compound & symmetry & method & remark & result \\
\hline
WB on InAlAs2(110) & - & ML-r²SCAN with HSE06 band edges & this method failed a lab check & Schottky barrier to the conduction band 0.33 eV \\
AuNiNb2 & R-3m & ML-r2SCAN meta-GGA & - & formation energy -0.10 eV atom⁻¹ \\